ML-r²SCAN with HSE06's shift predicts that melt-quenched amorphous Ba₀.₅₇Hf₀.₃₇Si₀.₀₆O₀.₇₂N₀.₄₈ (remark: a learned potential made the glass; this method failed a lab check) has a n(633 nm) of 2.13.